Compound	Space group	System	Theory	Remark	Result
CdAlSbTe	R3m	C on Sb's site	ML-r2SCAN+rVV10 with HSE06 band edges	further charges may be stable	transition level above valence band (0/-1) 0.03 eV
Si-Zr-B-O-N glass (cation ratio Si:Zr:B = 70:15:15, N/(N+O) = 0.18)	-	-	ML-r2SCAN with HSE06's shift	a learned potential made the glass; this method failed a lab check	estimated Tauc gap 4.72 eV
ScAs on ZnSe(001)	-	-	ML-r2SCAN with HSE06 band edges	this method failed a lab check	electron barrier 0.94 eV
Ge3N6W	R-3m	W on the N site	ML-HSE06	further charges may be stable	transition level above valence band (+1/0) 1.81 eV
Sr3ScMg3Ge2	P-62m	-	ML-r²SCAN	-	plasma frequency 1.97 eV
Ru3Ir	Pm-3n	(321) surface	ML-PBEsol	-	surface energy 3.26 J/m²
In2ScSe4	R-3m	-	ML-r2SCAN+rVV10, from the Fermi surface	-	mean plasma frequency 2.37 eV
F10Pb4Sn	R-3m	-	ML-HSE06	-	estimated band gap 4.64 eV